ML estimates for known or invented materials (not first-principles results):

GaP₀.₁₈₇₅As₀.₈₁₂₅/Al₀.₂₅Ga₀.₇₅As₀.₆₂₅Sb₀.₃₇₅ interface, strained to In₀.₀₆₂₅Al₀.₉₃₇₅As (001) by ML-HSE06+SOC (remark: this method failed a lab check) -> hole barrier from the first layer into the second -0.40 eV
Zn₀.₈₁₂₅Cd₀.₁₈₇₅S₀.₆₂₅Se₀.₃₇₅/InAs interface, strained to In₀.₃₇₅Al₀.₆₂₅As (001) by ML-HSE06+SOC (remark: this method failed a lab check) -> hole barrier from the first layer into the second -1.17 eV
Cd₀.₈₇₅Zn₀.₁₂₅Se/MgTe₀.₇₅Se₀.₂₅ interface, strained to In₀.₇₅Al₀.₂₅As (001) by ML-HSE06+SOC (remark: this method failed a lab check) -> hole barrier from the first layer into the second -0.27 eV
MgSe/In₀.₁₂₅Al₀.₇₅Ga₀.₁₂₅As₀.₅₆₂₅Sb₀.₄₃₇₅ interface, strained to Hg₀.₄₃₇₅Mg₀.₅₆₂₅Se (001) by ML-HSE06+SOC (remark: this method failed a lab check) -> hole barrier from the first layer into the second -1.95 eV
AlP₀.₈₁₂₅As₀.₁₈₇₅/AlSb₀.₀₆₂₅As₀.₉₃₇₅ interface, strained to GaAs (001) by ML-HSE06+SOC (remark: this method failed a lab check) -> hole barrier from the first layer into the second -0.45 eV
CdS0.875Te0.125/Al0.6875Ga0.3125As0.6875Sb0.3125 on ZnTe(001) by ML-HSE06+SOC (remark: this method failed a lab check) -> hole barrier from the first layer into the second -1.07 eV
Zn₀.₆₈₇₅Mg₀.₃₁₂₅O/Ga₀.₈₇₅In₀.₁₂₅N interface, strained to Mg₀.₃₁₂₅Zn₀.₆₈₇₅O (0001) by ML-HSE06+SOC (remark: this method failed a lab check) -> hole barrier from the first layer into the second -0.35 eV
In₀.₄₃₇₅Ga₀.₅₆₂₅As₀.₇₅P₀.₂₅/GaP₀.₃₇₅As₀.₆₂₅ interface, strained to GaAs (001) by ML-HSE06+SOC (remark: this method failed a lab check) -> hole barrier from the first layer into the second 0.14 eV